Surrogate-model predictions

Sc(0001) on top of LaAlO3(10−14) (rhombohedral perovskite type) was studied in ML-estimated r2SCAN+rVV10 (remark: this method failed a lab check: a work of adhesion's change between two substrates), where its interfacial work of separation equals 2.56 J/m^2. Within ML-estimated r2SCAN+rVV10, P63/mmc Pt2Si3(0001) covered by Pm-3m HoRh(100) is found to have an interfacial work of separation of 4.34 J/m^2. P63/mmc LaSeF(10-14) covered by Fm-3m Al(100) was studied in ML-estimated r2SCAN+rVV10 (remark: this method failed a lab check: work of separation), where its interfacial work of separation equals 0.76 J/m^2. I4/mmm VNi3(112) on Fd-3m Si(111) was studied in ML-estimated r2SCAN+rVV10 (remark: this method failed a lab check: work of separation), where its interfacial work of separation equals 3.83 J/m^2. Fm-3m Xe(110) covered by F-43m BN(110) was studied in ML-estimated r2SCAN+rVV10, where its interfacial work of separation equals 0.18 J/m^2. I4/mmm Mn2Au(001) on I41md NbAs(101) was studied in ML-estimated r2SCAN+rVV10, where its interfacial work of separation equals 3.13 J/m^2. La(001) on top of ZnTiO3(10−14) (ilmenite type) was studied in ML-estimated r2SCAN+rVV10 (remark: this method failed a lab check: a work of adhesion's change between two substrates), where its interfacial work of separation equals 2.03 J/m^2. R-3m RbSmO2(0001) on P42/mmc PtS(100) was studied in ML-estimated r2SCAN+rVV10, where its interfacial work of separation equals 0.87 J/m^2. Pmc21 AlGaN2(010) [wurtzite (10-10)] covered by P63mc PbI2(0001) was studied in ML-estimated r2SCAN+rVV10, where its interfacial work of separation equals 0.33 J/m^2. Within ML-estimated r2SCAN+rVV10, Fm-3m SrO(100) covered by P63/mmc Hf(10-10) (remark: this method failed a lab check: work of separation) is found to have an interfacial work of separation of 1.46 J/m^2. I4/mmm Rb2CaH4(001) covered by Cmcm TaB(001) was studied in ML-estimated r2SCAN+rVV10 (remark: this method failed a lab check: work of separation), where its interfacial work of separation equals 1.1 J/m^2. Within ML-estimated r2SCAN+rVV10, P21/m HfSe3(001) covered by Pm-3m Sr3SnO(100) (remark: this method failed a lab check: work of separation) is found to have an interfacial work of separation of 1.61 J/m^2. Fm-3m Th(110) on Cmcm CaPtO3(110) was studied in ML-estimated r2SCAN+rVV10 (remark: this method failed a lab check: work of separation), where its interfacial work of separation equals 6.88 J/m^2. Cr(110) on top of Pd-terminated PdCoO2(0001) (delafossite type) was studied in ML-estimated r2SCAN+rVV10 (remark: this method has passed no lab check, and failed one on pairs that react), where its interfacial work of separation equals 5.64 J/m^2. Within ML-estimated r2SCAN+rVV10, P-4m2 AlGaAs2(001) [zincblende (100)] covered by Pm-3m Ti3AlN(100) (remark: this method failed a lab check: work of separation) is found to have an interfacial work of separation of 2.19 J/m^2. Within ML-estimated r2SCAN+rVV10, I4/mmm WSi2(101) covered by P6/mmm NbB2(11-20) is found to have an interfacial work of separation of 3.14 J/m^2. Pnma Cr3C(010) covered by C2/m Nb2Se(100) was studied in ML-estimated r2SCAN+rVV10, where its interfacial work of separation equals 3.52 J/m^2. Within ML-estimated r2SCAN+rVV10, P63/mmc MoTe2(0001) covered by Pnma Sr2Si(100) is found to have an interfacial work of separation of 0.63 J/m^2. Fm-3m HfB12(111) covered by Pm-3m TbHg(100) was studied in ML-estimated r2SCAN+rVV10, where its interfacial work of separation equals 4.11 J/m^2. Within ML-estimated r2SCAN+rVV10, P-3m1 TiSe2(0001) covered by I4/m Ti5Se4(100) is found to have an interfacial work of separation of 0.42 J/m^2. Pnma IrGe(101) covered by R-3m Pt2Te3(0001) was studied in ML-estimated r2SCAN+rVV10, where its interfacial work of separation equals 1.11 J/m^2. Within ML-estimated r2SCAN+rVV10, P6322 BaAl2O4(0001) covered by P-3m1 MgBe2N2(0001) is found to have an interfacial work of separation of 2.51 J/m^2. Within ML-estimated r2SCAN+rVV10, Im-3m Mo(110) covered by I4/mmm SrGa4(112) is found to have an interfacial work of separation of 3.03 J/m^2. Within ML-estimated r2SCAN+rVV10, Pm-3m Ni3Ge(110) covered by I4/mmm Pt2Si(101) is found to have an interfacial work of separation of 4.08 J/m^2.